Properties predicted by machine learning (not simulated directly)

When rhombohedral RbSmO2(0001) contacted by β′-TaRu(101) is calculated with ML-r²SCAN+rVV10 with HSE06 band edges (remark: this method failed a lab check; 4f levels left out), the n-type SBH is 4.18 eV.
When Pm-3m AuZn(110) on I-42d AgGaS2(101) is calculated with ML-r²SCAN+rVV10 with HSE06 band edges (remark: this method failed a lab check), the n-type SBH is 0.98 eV.
We ran ML-r²SCAN+rVV10 with HSE06 band edges on P4/mbm YB4(110) on I4/mmm Ca4P2O(001) (remark: this method failed a lab check) and found that its n-type SBH is 0.82 eV.
We ran ML-r²SCAN+rVV10 with HSE06 band edges on ferroelectric orthorhombic ZrO2(100) contacted by cubic Nb3Sn(100) (remark: this method failed a lab check) and found that its n-type SBH is 1.18 eV.
When palmierite-type Ba3P2O8(01-15) contacted by tetragonal CuAu(110) is calculated with ML-r²SCAN+rVV10 with HSE06 band edges (remark: this method failed a lab check), the n-type SBH is 3.31 eV.
When hexagonal AlN(0001)A contacted by A15 Nb3Au(111) is calculated with ML-r²SCAN+rVV10 with HSE06 band edges (remark: this method failed a lab check), the n-type SBH is 2.58 eV.
When cubic KMnF3(100) contacted by orthorhombic CuTe(001) is calculated with ML-r²SCAN+rVV10 with HSE06 band edges (remark: this method failed a lab check), the n-type SBH is 3.74 eV.
When trigonal Te(10-10) contacted by L12 VRh3(110) is calculated with ML-r²SCAN+rVV10 with HSE06 band edges (remark: this method failed a lab check), the n-type SBH is 0.30 eV.
When TiO2(101) [P4_2/mnm] contacted by cubic CoSi2(111) is calculated with ML-r²SCAN+rVV10 with HSE06 band edges (remark: this method failed a lab check), the n-type SBH is 0.46 eV.
When Fm-3m La(111) on P4mm PbTiO3(100) is calculated with ML-r²SCAN+rVV10 with HSE06 band edges (remark: this method failed a lab check), the n-type SBH is 0.15 eV.
We ran ML-r²SCAN+rVV10 with HSE06 band edges on tetragonal WO3(001) contacted by CsCl-type NdCd(100), fit 2 (remark: this method failed a lab check; 4f levels left out) and found that its n-type SBH is -1.01 eV.
We ran ML-r²SCAN+rVV10 with HSE06 band edges on zinc-blende AlSb(111)B contacted by orthorhombic AuSn4(110) (remark: this method failed a lab check) and found that its n-type SBH is 1.15 eV.